Estimated by a model fitted to DFT

Ni on Ga's site next to Si on Ga's site in zinc-blende GaAs (F-43m) was studied in ML-estimated HSE06, where its binding energy for Ni_{Ga}⁻¹ + Si_{Ga}⁺¹ -> (Ni_{Ga}-Si_{Ga})⁰ (> 0 is attractive) equals 0.26 eV.

The iron–yttrium complex (Fe_{Ti}–Y_{Ti}) in rutile titania (P4₂/mnm) was studied in ML-predicted HSE06, where its binding energy for neutral defects (> 0 is attractive) equals 0.54 eV.

Within surrogate HSE06, Mn on Ga's site next to Nb on Ga's site in wurtzite GaN (P63mc) is found to have a binding energy for neutral defects (> 0 is attractive) of 1.97 eV.

Interstitial Co next to interstitial H in diamond cubic Si (Fd-3m) was studied in surrogate HSE06, where its binding energy for Coᵢ⁺¹ + Hᵢ⁻¹ -> (Coᵢ-Hᵢ)⁰ (> 0 is attractive) equals 1.27 eV.